Estimates from a network trained on simulations for possibly hypothetical materials:

ML-DFT-HSE06 run on Cu1 Sc1 Se2 in I-42d, tetragonal finished: estimated band gap = 2.38 eV
ML-DFT-HSE06 run on La2NdO3F3 in P-3m1 (remark: 4f levels left out) finished: estimated band gap = 6.08 eV
ML-DFT-HSE06 run on Ca1 O6 Pb2 Sr3 in P-3m1, trigonal finished: estimated band gap = 3.39 eV
ML-DFT-HSE06 run on F3 Ga1 Pb1 in R3m, rhombohedral finished: estimated band gap = 3.86 eV
ML-DFT-HSE06 run on AgBe2AlTe4 in I-4 finished: estimated band gap = 2.42 eV
ML-GW (G0W0@r2SCAN) run on AlSi3C3N in P3m1 finished: estimated band gap = 3.32 eV
ML-DFT-HSE06 run on Ta2NbGa3Sn3O18 in P-1 finished: estimated band gap = 4.09 eV
ML-DFT-HSE06 run on F3 N2 O1 Sr6 in C2/m, monoclinic finished: estimated band gap = 0.00 eV
ML-DFT-HSE06 run on Ca4 N4 Na1 O12 Rb3 Rh4 in I4mm, tetragonal finished: estimated band gap = 0.33 eV
ML-G0W0 with spin-orbit coupling run on Hf1 Sc1 Se5 Tl1 in Cmcm, orthorhombic finished: estimated band gap = 1.48 eV
ML-DFT-HSE06 run on Ga2ZrNi3O8 in P4332 finished: estimated band gap = 3.92 eV
ML-DFT-HSE06 run on As4 Sn4 Ti3 in Pm, monoclinic finished: estimated band gap = 0.00 eV